ML-r2SCAN gives the (100) surface of MgPt4 (I4/m) an E_surf of 1.90 J m⁻². ML-RPBE gives a (101̄2) slab of trigonal Ni₂SnSe₃ (nickel tin selenide) (P3̄m1) a N adsorption energy (RPBE) of 1.91 eV. ML-r2SCAN predicts that Ta₅₃Y₄₇ amorphous alloy (remark: a learned potential made the glass; the modulus is about 15% above a fully relaxed glass's) has an E of 60 GPa. ML-r2SCAN and HSE06 predicts that NaCa3OsO6 (R-3c) has an electronic part of the relative permittivity (ε_el) of 4.05.